# Surrogate-model predictions for materials that may not exist

Calculations on P on Si's site in Sr2Si (Pnma) with ML-HSE06 hybrid DFT (remark: further charges may be stable) yield an E(+1/0) - E_VBM of 0.8 eV.